Neural-network predictions for known or invented materials

[ML-r2SCAN+rVV10] ZrNbS4 bilayer (remark: this method failed a lab check): work of adhesion = 0.328 J/m2
[an ML model of a dielectric-dependent hybrid + SOC] junction between PbHfO3 and LaAl0.5Sc0.5O3, strained to NdScO3 (001) (remark: this method failed a lab check): E_c(LaAl0.5Sc0.5O3) - E_c(PbHfO3) = 2.06 eV